Estimated by a model fitted to DFT

crystal  theory  remark  work of separation [J/m²]
tetragonal Ta2B(101)/WC-type ZrTe(11-20) interface  ML-predicted r2SCAN+rVV10  -  2.71
antiperovskite Sr3BiN(110)/monoclinic ScTaO4(110) interface  ML-predicted r2SCAN+rVV10  -  1.28
CoAl(110) on HfO2(100) (polar orthorhombic hafnia structure)  ML-predicted r2SCAN+rVV10  this method failed a lab check: a work of adhesion's change between two substrates  1.48
tetragonal CoSn2(100)/cubic GaSb(110) interface  ML-predicted r2SCAN+rVV10  this method failed a lab check: work of separation  0.88
cubic ZnSe(100)/orthorhombic Ag2SO4(011) interface  ML-predicted r2SCAN+rVV10  -  1.06
Fm-3m Pt(111) on I4/mcm KInTe2(211)  ML-predicted r2SCAN+rVV10  this method failed a lab check: work of separation  1.48
P63/mmc Ti3SiC2(0001) on P63/mcm Hf5Si3(10-10)  ML-predicted r2SCAN+rVV10  -  4.04
hexagonal PtSb(10-10)/cubic La2O3(110) interface  ML-predicted r2SCAN+rVV10  this method failed a lab check: work of separation  1.08
hexagonal VP(10-10)/monoclinic LaNbO4(110) interface  ML-predicted r2SCAN+rVV10  this method failed a lab check: work of separation  0.49
tetragonal TiGa3(001)/orthorhombic YGe3(010) interface  ML-predicted r2SCAN+rVV10  -  2.6
C15 PrMg2(100)/bcc W(100) interface  ML-predicted r2SCAN+rVV10  -  3.53
Al-terminated Ti3AlC2(0001)–Al3Sc(111) interface  ML-predicted r2SCAN+rVV10  this method has passed no lab check, and failed one on pairs that react  2.39
cubic CoSi2(110)/orthorhombic Sr2PdO3(001) interface  ML-predicted r2SCAN+rVV10  this method failed a lab check: work of separation  0.77
Cmc21 BaZnF4(010) on Fm-3m LiI(110)  ML-predicted r2SCAN+rVV10  -  0.64
P6/mmm ZrB2(10-11) on Fm-3m Ag(100)  ML-predicted r2SCAN+rVV10  -  2.4
Fm-3m NaI(110) on Fd-3m Bi2Sn2O7(110)  ML-predicted r2SCAN+rVV10  -  0.34